- GaAs/In$_{0.4375}$Al$_{0.5625}$As$_{0.5625}$Sb$_{0.4375}$ grown on InAs(001): ML-HSE06 + SOC (remark: this method failed a lab check) valence band discontinuity ΔE$_v$ (positive if higher in GaAs) 0.26 eV
- GaAs/AlAsSb (Sb content 18.75%) grown on Ge(110): ML-HSE06 + SOC (remark: this method failed a lab check) valence band discontinuity ΔE$_v$ (positive if higher in GaAs) 0.17 eV
- AlPSb (Sb content 93.75%)/GaSb grown on InP(001): ML-HSE06 + SOC (remark: this method failed a lab check) valence band discontinuity ΔE$_v$ (positive if higher in AlP$_{0.0625}$Sb$_{0.9375}$) -0.52 eV
- In$_{0.125}$Ga$_{0.875}$P$_{0.625}$Sb$_{0.375}$/InAlAs (In content 12.5%) grown on Al$_{0.25}$Ga$_{0.75}$P(001): ML-HSE06 + SOC (remark: this method failed a lab check) valence band discontinuity ΔE$_v$ (positive if higher in In$_{0.125}$Ga$_{0.875}$P$_{0.625}$Sb$_{0.375}$) 0.88 eV
- AlAs0.1875Sb0.8125/InP on GaSb(001): ML-HSE06 + SOC (remark: this method failed a lab check) valence band discontinuity ΔE$_v$ (positive if higher in AlAs$_{0.1875}$Sb$_{0.8125}$) 0.35 eV
- GaSb/In$_{0.5}$Al$_{0.1875}$Ga$_{0.3125}$As$_{0.5}$Sb$_{0.5}$ grown on GaSb(001): ML-HSE06 + SOC (remark: this method failed a lab check) valence band discontinuity ΔE$_v$ (positive if higher in GaSb) 0.33 eV
- InAsSb (Sb content 6.25%)/InAsSb (Sb content 18.75%) grown on AlSb(001): ML-HSE06 + SOC (remark: this method failed a lab check) valence band discontinuity ΔE$_v$ (positive if higher in InAs$_{0.9375}$Sb$_{0.0625}$) -0.09 eV
- AlAsP (P content 43.75%)/InAlP (In content 56.25%) grown on GaAs(001): ML-HSE06 + SOC (remark: this method failed a lab check) valence band discontinuity ΔE$_v$ (positive if higher in AlAs$_{0.5625}$P$_{0.4375}$) 0.01 eV
- InGaN (In content 6.25%)/AlGaN (Al content 6.25%) grown on GaN(10$\bar{1}$0): ML-HSE06 + SOC (remark: this method failed a lab check) valence band discontinuity ΔE$_v$ (positive if higher in In$_{0.0625}$Ga$_{0.9375}$N) 0.09 eV
- In$_{0.1875}$Ga$_{0.8125}$As$_{0.5}$P$_{0.5}$/InAsSb (Sb content 25%) grown on In$_{0.875}$Ga$_{0.125}$As$_{0.1875}$P$_{0.8125}$(110): ML-HSE06 + SOC (remark: this method failed a lab check) valence band discontinuity ΔE$_v$ (positive if higher in In$_{0.1875}$Ga$_{0.8125}$As$_{0.5}$P$_{0.5}$) -0.61 eV
- CdTe/InGaAs (In content 87.5%) grown on Cd$_{0.125}$Mg$_{0.875}$Se$_{0.5}$Te$_{0.5}$(001): ML-HSE06 + SOC (remark: this method failed a lab check) valence band discontinuity ΔE$_v$ (positive if higher in CdTe) -0.03 eV
- InAlAs (In content 62.5%)/Zn$_{0.125}$Cd$_{0.5625}$Mg$_{0.3125}$S$_{0.5}$Se$_{0.5}$ grown on CdTe(001): ML-HSE06 + SOC (remark: this method failed a lab check) valence band discontinuity ΔE$_v$ (positive if higher in In$_{0.625}$Al$_{0.375}$As) 0.97 eV
- AlGaAs (Al content 50%)/AlGaP (Al content 6.25%) grown on GaAs(001): ML-HSE06 + SOC (remark: this method failed a lab check) valence band discontinuity ΔE$_v$ (positive if higher in Al$_{0.5}$Ga$_{0.5}$As) 0.03 eV
- Ge/GaPSb (Sb content 50%) grown on In$_{0.1875}$Ga$_{0.8125}$P(001): ML-HSE06 + SOC (remark: this method failed a lab check) valence band discontinuity ΔE$_v$ (positive if higher in Ge) 0.19 eV
- CdSeTe (Te content 50%)/InGaSb (In content 50%) grown on In$_{0.3125}$Ga$_{0.6875}$Sb(110): ML-HSE06 + SOC (remark: this method failed a lab check) valence band discontinuity ΔE$_v$ (positive if higher in CdSe$_{0.5}$Te$_{0.5}$) -1.04 eV
- Si0.03125Ge0.875Sn0.09375/Si on Si(110): ML-HSE06 + SOC (remark: this method failed a lab check) valence band discontinuity ΔE$_v$ (positive if higher in Si$_{0.03125}$Ge$_{0.875}$Sn$_{0.09375}$) 1.25 eV
- InGaSb (In content 18.75%)/InGaAs (In content 81.25%) grown on In$_{0.5}$Al$_{0.5}$Sb(001): ML-HSE06 + SOC (remark: this method failed a lab check) valence band discontinuity ΔE$_v$ (positive if higher in In$_{0.1875}$Ga$_{0.8125}$Sb) 0.35 eV
- In$_{0.625}$Ga$_{0.375}$As$_{0.6875}$P$_{0.3125}$/Al$_{0.1875}$Ga$_{0.8125}$As$_{0.6875}$Sb$_{0.3125}$ grown on InP(001): ML-HSE06 + SOC (remark: this method failed a lab check) valence band discontinuity ΔE$_v$ (positive if higher in In$_{0.625}$Ga$_{0.375}$As$_{0.6875}$P$_{0.3125}$) -0.34 eV
- GaAsP (P content 6.25%)/InGaP (In content 56.25%) grown on Al$_{0.9375}$Ga$_{0.0625}$As(001): ML-HSE06 + SOC (remark: this method failed a lab check) valence band discontinuity ΔE$_v$ (positive if higher in GaAs$_{0.9375}$P$_{0.0625}$) 0.44 eV
- InGaAs (In content 12.5%)/AlAsSb (Sb content 75%) grown on GaSb(001): ML-HSE06 + SOC (remark: this method failed a lab check) valence band discontinuity ΔE$_v$ (positive if higher in In$_{0.125}$Ga$_{0.875}$As) 0.23 eV
- SiGe (Ge content 46.875%)/SiGe (Ge content 56.25%) grown on Ge(001): ML-HSE06 + SOC (remark: this method failed a lab check) valence band discontinuity ΔE$_v$ (positive if higher in Si$_{0.53125}$Ge$_{0.46875}$) -0.05 eV
- GaAsSb (Sb content 93.75%)/GaAsP (P content 12.5%) grown on GaAs(110): ML-HSE06 + SOC (remark: this method failed a lab check) valence band discontinuity ΔE$_v$ (positive if higher in GaAs$_{0.0625}$Sb$_{0.9375}$) 1.18 eV
- InAsP (P content 25%)/InAsP (P content 68.75%) grown on InP(001): ML-HSE06 + SOC (remark: this method failed a lab check) valence band discontinuity ΔE$_v$ (positive if higher in InAs$_{0.75}$P$_{0.25}$) 0.26 eV
- InGaSb (In content 25%)/InAlAs (In content 68.75%) grown on GaSb(001): ML-HSE06 + SOC (remark: this method failed a lab check) valence band discontinuity ΔE$_v$ (positive if higher in In$_{0.25}$Ga$_{0.75}$Sb) 0.73 eV